Surrogate-model predictions (not calculations).

Ba4CaN6O21W3Zr8 (C2/c)
functional: ML-r2SCAN
ρ: 6.47 g/cm3

PtRb6Si8 (P-1)
functional: ML-r2SCAN
ρ: 3.16 g/cm3